Machine-learning estimates, not calculations

Compound & Method & Work of separation [J/m²] \\
\hline
yttrium disilicide (101) (I41/amd) on titanium digermanide (111) (Fddd) & ML-estimated r²SCAN+rVV10 & 2.1 \\
Pnma LaYO3(001) on P21/m HfS3(001) & ML-estimated r²SCAN+rVV10 & 0.65 \\